1. orthorhombic Y7ScTe2Se6 (Amm2, no. 38): ML-r2SCAN Pugh ratio (K/G) 2.00
2. Ca2Pd6Sb (C2/m): ML-r2SCAN Pugh ratio (K/G) 3.63
3. trigonal Ca9Y2Sc3Ni2 (P-3, no. 147): ML-r2SCAN Pugh ratio (K/G) 2.08
4. tetragonal Ba4SbAsO (I4mm, no. 107): ML-r2SCAN Pugh ratio (K/G) 1.83
5. orthorhombic ScNi5Ga7 (Imm2, no. 44): ML-r2SCAN Pugh ratio (K/G) 1.95
6. Mg2Zn3Ge (R-3m): ML-r2SCAN Pugh ratio (K/G) 2.72
7. RuAcS4 (P21/c): ML-r2SCAN Pugh ratio (K/G) 1.99
8. monoclinic Li20Mn3CuSi3Pd (Cm, no. 8): ML-r2SCAN Pugh ratio (K/G) 1.31